Surrogate-model predictions

[ML-HSE06] α-quartz SiO2 (P3221), nearest-neighbour pair of the B-on-Si substitution and Cu at an interstitial site (remark: shallow levels aren't counted): (0/-2) level measured from the valence band maximum = 6.86 eV
[ML-estimated r2SCAN] HfO2, Si(i) in the -2 charge state, monoclinic: rate-limiting migration barrier = 1.96 eV
[ML-HSE06] α-Al2O3, Se on O's site next to a vacancy of O (remark: shallow levels aren't counted): (+1/0) level measured from the valence band maximum = 4.2 eV
[surrogate HSE06] 4H-SiC (P63mc), Pd on C's site next to Ru on C's site: neutral binding energy = 1.79 eV
[ML-HSE06] wurtzite GaN, Li on Ga's site next to interstitial O (remark: shallow levels aren't counted): ε(+1/0) measured down from the conduction band edge = 2.7 eV
[ML-HSE06] diamond cubic silicon, substitutional vanadium adjacent to a vacancy (remark: shallow levels aren't counted): transition level below conduction band (-1/-2) = 0.06 eV